# ML estimates for possibly hypothetical materials (not calculations)

## SrPtSn3 in I4mm, #107
ML-r2SCAN results
remark: without LO-TO splitting
highest zone-center phonon: 180 cm⁻¹

## ZnSiF6 (zinc silicofluoride) in P-31c, #163
ML-r2SCAN results
remark: without LO-TO splitting
highest zone-center phonon: 779 cm⁻¹

## MgHg2ZnTe4 in I-4, #82
ML-r2SCAN+rVV10 results
remark: without LO-TO splitting
highest zone-center phonon: 262 cm⁻¹

## ScFeAl2 in F-43m, #216
ML-r2SCAN results
remark: without LO-TO splitting
highest zone-center phonon: 347 cm⁻¹

## Sc2(TeO3)3 (scandium(III) tellurite) in Pnma, #62
ML-r2SCAN results
remark: without LO-TO splitting
highest zone-center phonon: 831 cm⁻¹

## GeBi2S8 in P-62m, #189
ML-r2SCAN+rVV10 results
remark: without LO-TO splitting
highest zone-center phonon: 496 cm⁻¹

## GeB2O5 in P1, #1
ML-r2SCAN+U results
remark: without LO-TO splitting
highest zone-center phonon: 1489 cm⁻¹

## YMnO2(BO3) in P-1, #2
ML-r2SCAN+U+rVV10 results
remark: without LO-TO splitting
highest zone-center phonon: 1291 cm⁻¹

## Ag2CoSn3Se8 in R-3m
ML-r2SCAN results
remark: without LO-TO splitting
highest zone-center phonon: 235 cm⁻¹

## CsVWO6 in Ima2, #46
ML-r2SCAN+U results
remark: without LO-TO splitting
highest zone-center phonon: 982 cm⁻¹

## Y3Zn4Cr3Ga2Te16 in R-3m, #166
ML-r2SCAN results
remark: without LO-TO splitting
highest zone-center phonon: 242 cm⁻¹

## NiCo2F6 in Pm, #6
ML-r2SCAN+U results
remark: without LO-TO splitting
highest zone-center phonon: 515 cm⁻¹

## Ca5MgS6 in C2/m, #12
ML-r2SCAN results
remark: without LO-TO splitting
highest zone-center phonon: 303 cm⁻¹

## TlFeSe2 in C2/m
ML-r2SCAN+rVV10 results
remark: without LO-TO splitting
highest zone-center phonon: 300 cm⁻¹

## LiPuBr6 in C2/m, #12
ML-PBEsol+U results
remark: without LO-TO splitting
highest zone-center phonon: 257 cm⁻¹

## Zr3Se in I-4, #82
ML-r2SCAN results
remark: without LO-TO splitting
highest zone-center phonon: 239 cm⁻¹

## Li2BaCa2Ge2Te4Se2 in R-3m, #166
ML-r2SCAN+rVV10 results
remark: without LO-TO splitting
highest zone-center phonon: 338 cm⁻¹

## Ti15GeO32 in P-4m2, #115
ML-r2SCAN results
remark: without LO-TO splitting
highest zone-center phonon: 870 cm⁻¹

## Al3RhO6 in R3, #146
ML-r2SCAN results
remark: without LO-TO splitting
highest zone-center phonon: 746 cm⁻¹

## MgTi4V7O16 in R-3m, #166
ML-r2SCAN+U results
remark: without LO-TO splitting
highest zone-center phonon: 690 cm⁻¹

## Sr2ZnF6 in I4/mmm, #139
ML-r2SCAN results
remark: without LO-TO splitting
highest zone-center phonon: 495 cm⁻¹

## LaLu3Sn2O10 in I-42m, #121
ML-r2SCAN results
remark: without LO-TO splitting
highest zone-center phonon: 708 cm⁻¹

## Ti(SO3)2 (titanium(IV) sulfite) in P21/c, #14
ML-r2SCAN results
remark: without LO-TO splitting
highest zone-center phonon: 1090 cm⁻¹

## Be5NiTe6 in P42/mmc, #131
ML-r2SCAN+rVV10 results
remark: without LO-TO splitting
highest zone-center phonon: 558 cm⁻¹